Values estimated by a neural network for real and hypothetical materials (not first-principles results)

| compound | space group | method | electronic permittivity |
|---|---|---|---|
| ordered Rb0.25Na0.75Li3SiSe4 | I4/m, No. 87 | ML-r2SCAN | 4.31 |